# Machine-learning estimates for possibly hypothetical materials (not calculations)

Calculations on V2Ta2Te3 (C2/m, No. 12) with ML-r2SCAN meta-GGA yield a states at Fermi level with spin-orbit coupling of 0.388 per eV per atom.
With ML-r2SCAN meta-GGA, we obtain for SnGa5Mg4 (P4/m, No. 83) a states at Fermi level with spin-orbit coupling of 0.360 per eV per atom.
With ML-r2SCAN meta-GGA, we obtain for Th2In3Pd3AuN (P-31m) a states at Fermi level with spin-orbit coupling of 0.454 per eV per atom.
With ML-r2SCAN meta-GGA, we obtain for Al2Rh3Hf (P4/mmm, No. 123) a states at Fermi level with spin-orbit coupling of 0.333 per eV per atom.
With ML-r2SCAN meta-GGA, we obtain for Ru3Ni4 (I4/mmm) a states at Fermi level with spin-orbit coupling of 1.01 per eV per atom.
Calculations on GePt (P-3c1) with ML-r2SCAN meta-GGA yield a states at Fermi level with spin-orbit coupling of 0.343 per eV per atom.
With ML-r2SCAN meta-GGA, we obtain for Ba5CaYSi2Pt4 (P42/mnm) a states at Fermi level with spin-orbit coupling of 0.457 per eV per atom.
Calculations on Ca13Ag3Ge4Bi5 (Pmm2) with ML-r2SCAN+rVV10 yield a states at Fermi level with spin-orbit coupling of 0.254 per eV per atom.
With ML-r2SCAN meta-GGA, we obtain for GaZn2Ti8 (C2/m, No. 12) a states at Fermi level with spin-orbit coupling of 0.70 per eV per atom.
With ML-r2SCAN meta-GGA, we obtain for Al3ZnCrPt6Rh5 (P4mm) a states at Fermi level with spin-orbit coupling of 0.594 per eV per atom.
Calculations on MgLa2Ge5B2 (P-4m2, No. 115) with ML-r2SCAN meta-GGA yield a states at Fermi level with spin-orbit coupling of 0.245 per eV per atom.
With ML-r2SCAN meta-GGA, we obtain for Y2NiCr (Amm2) a states at Fermi level with spin-orbit coupling of 0.69 per eV per atom.